As a reference point, Cd₀.₁₉Zn₀.₈₁O has an ML-estimated fundamental band gap of 1.9 eV.

As a reference point, FeBiTeO6 has an ML-estimated fundamental band gap of 2.2 eV.